Output of a DFT surrogate (not first-principles results)

We ran ML-r2SCAN+rVV10 on R-3m LiRhO2(10-14) on R-3m RbLuS2(0001) (remark: this method failed a lab check) and found that its work of separation is 0.36 J/m². We ran ML-r2SCAN+rVV10 on the hexagonal La$_{10}$Si$_8$O$_3$ (10$\bar{1}$0)/TiO$_2$ (110) [P4$_2$/mnm] interface (remark: this method failed a lab check) and found that its work of separation is 1.84 J/m². We ran ML-r2SCAN+rVV10 on the cubic ErSb (100)/rhombohedral La$_4$Ti$_3$O$_{12}$ (10$\bar{1}$4) interface (remark: this method failed a lab check) and found that its work of separation is 1.07 J/m². We ran ML-r2SCAN+rVV10 on R-3m RbHoSe2(10-14) on Im-3m Ta(110) (remark: this method failed a lab check) and found that its work of separation is 1.48 J/m². When the pyrochlore Bi$_2$Ru$_2$O$_7$ (100)/orthorhombic ScAlO$_3$ (100) interface is calculated with ML-r2SCAN+rVV10 (remark: this method failed a lab check), the work of separation is 1.29 J/m². When Fdd2 PdF4(110) on P3121 Te(10-10) is calculated with ML-r2SCAN+rVV10 (remark: this method failed a lab check), the work of separation is 1.24 J/m². We ran ML-r2SCAN+rVV10 on the cubic BeSe (110)/TiSi2-type RuAl$_2$ (001) interface (remark: this method failed a lab check) and found that its work of separation is 1.01 J/m². We ran ML-r2SCAN+rVV10 on the rhombohedral PrAlO$_3$ (11$\bar{2}$0)/cubic GaAs (110) interface (remark: this method failed a lab check) and found that its work of separation is 1.17 J/m². We ran ML-r2SCAN+rVV10 on the monoclinic HfZrO$_4$ (001) [ferroelectric hafnia (100)]/cubic GeTe (100) interface (remark: this method failed a lab check) and found that its work of separation is 0.58 J/m². When the orthorhombic Ag$_2$GeO$_3$ (001)/hexagonal C (0001) interface is calculated with ML-r2SCAN+rVV10 (remark: this method failed a lab check), the work of separation is 0.42 J/m². We ran ML-r2SCAN+rVV10 on the TaN (10$\bar{1}$0) [P$\bar{6}$2m]/rhombohedral CdCN$_2$ (01$\bar{1}$2) interface (remark: this method failed a lab check) and found that its work of separation is 2.43 J/m². We ran ML-r2SCAN+rVV10 on the cubic CdTe (110)/cubic NbRuSb (110) interface (remark: this method failed a lab check) and found that its work of separation is 1.65 J/m². When the monoclinic NbAs$_2$ (20$\bar{1}$)/rhombohedral RbSmS$_2$ (10$\bar{1}$4) interface is calculated with ML-r2SCAN+rVV10 (remark: this method failed a lab check), the work of separation is 0.59 J/m². We ran ML-r2SCAN+rVV10 on the cubic CuI (110)/cubic BaTe (100) interface (remark: this method failed a lab check) and found that its work of separation is 0.34 J/m². When the tetragonal Ti$_3$Ge (100)/zircon-type ZrSiO$_4$ (110) interface is calculated with ML-r2SCAN+rVV10 (remark: this method failed a lab check), the work of separation is 1.95 J/m². We ran ML-r2SCAN+rVV10 on the cubic YZn (110)/α-Po (100) interface, coincidence cell 2 (remark: this method failed a lab check) and found that its work of separation is 2.06 J/m².